Estimates for ideal, clean interfaces

crystal, method, remark, work of separation [J m-2]
AlTi4N3 (0001) [P6_3/mmc] on an Ar (100) [Fm-3m] substrate, surrogate r²SCAN+rVV10, this method failed a lab check: work of separation, 0.18
Nb2Se3 (10-1) [P2_1/m] on a BaHI (001) [P4/nmm] substrate, surrogate r²SCAN+rVV10, this method failed a lab check: work of separation, 0.26